# Surrogate-model predictions for real and hypothetical materials

ML-DFT (r2SCAN) predicts that Ta3Nb4Mn (space group P4/mmm) has a shear modulus of 47.9 GPa. ML-DFT (r2SCAN) gives the Cu host with Au solute at T = 600 K a free energy of segregation to grain boundaries of -0.33 eV. ML-r2SCAN+rVV10 predicts that RbAgTiTe3 (space group P21/m) (temperature: 300) has a mean lattice thermal conductivity with one isotope of each element at 300 K by the Boltzmann equation in r2SCAN of 0.82 W/(m K). ML-DFT (r2SCAN) gives YbLuHf4Zn4Ni4 (112) (space group I4/mmm) a surface energy of 1.74 J/m². ML-r2SCAN+rVV10 with HSE06 band edges predicts that titanium dioxide (101) (I41/amd)/Zr3GeO8(001) has a valence offset (film less substrate) of 0.33 eV. ML-DFT (r2SCAN) gives YZn3GaO6 (space group R3m) a hole mass of 2.55 m_e. ML-r2SCAN+rVV10 predicts that LaAuTeS (space group R-3m) has a bulk modulus of 53 GPa. ML-DFT (r2SCAN) gives YGa3(CO3)4 (space group R32) (300 K) an isotopically pure lattice thermal conductivity of 2.19 W/(m K). ML-r2SCAN+rVV10 with HSE06 band edges predicts that a fluorine-on-selenium substitution in AlSiSe3 (space group P-31m) (remark: further charges may be stable) has a transition level above valence band (+1/0) of 1.42 eV. ML-DFT (r2SCAN) predicts that crystalline Ti3MoN4/a-HfO2 (remark: a learned potential made the glass) has a unrelaxed work of separation of 1.86 J/m². ML-DFT (r2SCAN) predicts that Cu2GeS3 (space group Pnnm) (temperature: 300) has a mean lattice thermal conductivity with one isotope of each element at 300 K by the Boltzmann equation in r2SCAN of 4.0 W/(m K). ML-r2SCAN+D3 gives amorphous Ge40P21Se39 (remark: a learned potential made the glass) a formation energy of -0.06 eV/atom. ML-r2SCAN+rVV10 with HSE06 band edges gives titanium trialuminide (001) deposited on orthorhombic strontium titanate (010) (remark: this method failed a lab check) an electron barrier of 0.13 eV. ML-r2SCAN+rVV10 gives Ru2AuInTe4 (112) (space group I-42m) a surface energy of 0.65 J/m². ML-hybrid DFT (HSE06) predicts that C9H20Br4ClN (space group I-4) has an estimated band gap of 4.14 eV. ML-DFT (r2SCAN) gives Ti2NbO6 (space group I41/amd) a plasma frequency of 2.05 eV. ML-DFT (r2SCAN) gives CaTaP2F17 (space group P-4m2) an electronic permittivity by r2SCAN of 1.90. ML-DFT (r2SCAN) gives AgInGeO4 (space group I-4) a shear modulus of 14.6 GPa. ML-HSE06 with spin–orbit coupling predicts that the junction between Ga0.5625In0.4375As and AlP0.0625As0.9375 (substrate: AlAs0.875P0.125(001)) (remark: this method failed a lab check) has a hole barrier from the first layer into the second of 0.78 eV. ML-r2SCAN+rVV10 predicts that NaLi2AsO4 (space group Pmn21) has a bulk modulus of 65 GPa. ML-r2SCAN+rVV10 with HSE06 band edges predicts that cadmium(0001) bonded to silicon nitride (10−10) (α-silicon nitride structure) has an electron barrier of 3.93 eV. ML-hybrid DFT (HSE06) gives Sr2IrTaO6 (space group P21) an estimated band gap of 3.17 eV. ML-r2SCAN+rVV10 with HSE06 band edges gives copper(001) bonded to silica(101) (α-cristobalite structure) an electron barrier of 3.66 eV. ML-hybrid DFT (HSE06) predicts that Sc on Y's site in Y3Ga5O12 (space group Ia-3d) (remark: further charges may be stable) has a transition level above valence band (0/-1) of 5.41 eV. ML-DFT (r2SCAN) predicts that the (1-31) surface of BaCaTl2Cd2Ag2Se8 (space group P1) has a surface energy of 0.33 J/m². ML-DFT (r2SCAN) predicts that magnesium selenite (001) (space group P21/m) (from the bulk band edges) has an ionization potential of 6.68 eV. ML-DFT (r2SCAN) gives a neutral lanthanum-site vacancy in LaNiIn2 (space group Cmcm) (at the La-rich extreme) a defect formation energy of 2.96 eV. ML-r2SCAN+rVV10 gives amorphous tantalum-silicon-carbon-hydrogen (9 at.% Ta, 42 at.% Si, 41 at.% C and 8 at.% H, mass density 2.078 g cm⁻³) (remark: a learned potential made the glass) a formation energy of 0.19 eV/atom. ML-r2SCAN+rVV10 gives a-La-Ba-Ge-O (cation ratio La:Ba:Ge = 42:36:22) (remark: a learned potential made the glass) a formation energy of -3.09 eV/atom. ML-DFT (r2SCAN) predicts that Ba4AlSn3 (space group Pmm2) has a bulk modulus of 28.1 GPa. ML-r2SCAN+rVV10 predicts that the zinc thioaluminate (111)/CZTS(001) interface (remark: this method failed a lab check) has a work of separation of 1.55 J/m². ML-hybrid DFT (HSE06) predicts that a magnesium-site vacancy in Mg2HgSiSe2S2 (space group Fmm2) (remark: further charges may be stable) has a transition level above valence band (0/-1) of 0.61 eV.